{"compound": "Fm-3m TiC(100) on P42/mnm GeO2(110)", "method": "ML-r2SCAN+rVV10 with HSE06 band edges", "remark": "this method failed a lab check", "ΦBn [eV]": 0.46}